Surrogate-model predictions

[ML-HSE06] monoclinic Ga2O3, nearest-neighbour pair of Mo at a site normally held by Ga and Fe on the Ga sublattice: binding energy of the pair in charge state +2 = 0.09 eV
[ML-predicted HSE06] monoclinic HfO2 in P21/c, Ca on the Hf sublattice with substitutional Si on the O site as its nearest neighbour: binding energy of the +2 complex = 2.78 eV
[ML-HSE06] InGaZnO4 in P2/m, complex of nitrogen replacing an oxygen atom and sodium at a zinc site, an ordered alloy: binding energy of the pair in charge state -1 = -0.16 eV
[ML-predicted HSE06] rutile SnO2, nearest-neighbor pair of Zn substituting for Sn and C in place of one Sn atom: binding energy, neutral complex from neutral partners = 1.33 eV
[ML-predicted HSE06] zinc-blende SiGe in F-43m, Sn on Ge's site next to interstitial O, an ordered alloy: binding energy with the Fermi level at the valence band's top = 0.02 eV
[estimated HSE06] 4H-SiC, complex of a Be_Si substitution and a Cu interstitial: binding energy evaluated at mid-gap = 2.29 eV
[ML-HSE06] alpha-BeO, Ca_Be-Ti_Be complex: pair binding energy (Ca_Be(0) + Ti_Be(0) → Ca_Be–Ti_Be(0)) = 0.37 eV
[surrogate HSE06] m-ZrO2, Sn on Zr's site next to W on Zr's site: binding energy (positive if they attract) (Sn_Zr(0) + W_Zr(+2) → Sn_Zr–W_Zr(+2)) = 0.26 eV